Output of a DFT surrogate

We ran ML-RPBE on the (110) surface plane of intermetallic CeMnNi4 [F-43m] and found that its DFT (RPBE) adsorption energy for O* is -1.30 eV.
We ran ML-RPBE on the (10-12) surface plane of strontium gold germanide Sr2Au5Ge [P3] and found that its DFT (RPBE) adsorption energy for O* is 0.03 eV.
We ran ML-RPBE on the (10-14) surface plane of InGeS [R-3m] and found that its DFT (RPBE) adsorption energy for H* is 0.17 eV.
We ran ML-RPBE on the (101) surface of CaCo4Ge6 [I-42m] and found that its DFT (RPBE) adsorption energy for O* is -0.32 eV.
When the (010) surface plane of Co4Te3P [P-1] is calculated with ML-RPBE, the DFT (RPBE) adsorption energy for O* is 1.33 eV.
When the (1-20) surface plane of ordered CsVCuTe0.75Se2.25 [P1] is calculated with an ML model of the study of adsorption in HSE06+D4 (starting from r2SCAN+rVV10's structures), the HSE06+D4 adsorption energy of hydrogen is -0.10 eV.
When the (10-14) surface plane of calcium bismuth selenide Ca3BiSe6 [R-3] is calculated with ML-RPBE, the DFT (RPBE) adsorption energy for H* is -0.44 eV.
When the (0001) surface plane of lanthanum gold germanide La8AuGe5 [R-3] is calculated with an ML model of the study of adsorption in HSE06+D4 (starting from r2SCAN's structures), the HSE06+D4 adsorption energy of hydrogen is -0.93 eV.
When the (001) surface plane of intermetallic CaPd3 [Pmmn] is calculated with an ML model of the study of adsorption in HSE06 (starting from r2SCAN's structures), the adsorption energy E_ads of O at the HSE06 level is 0.83 eV.
We ran an ML model of the study of adsorption in HSE06+D4 (starting from r2SCAN's structures) on the (011) surface plane of intermetallic TaMnAl [Imma] and found that its HSE06+D4 adsorption energy of hydrogen is -0.98 eV.
When the (111) surface of Pt3Bi2S2 [I213] is calculated with an ML model of the study of adsorption in HSE06+D4 (starting from r2SCAN+rVV10's structures), the HSE06+D4 adsorption energy of sulfur is -1.01 eV.
When the (010) surface plane of samarium tantalum oxide SmTaO4 [P2/c] is calculated with an ML model of the study of adsorption in HSE06 (starting from r2SCAN's structures), the adsorption energy E_ads of H at the HSE06 level is 1.61 eV.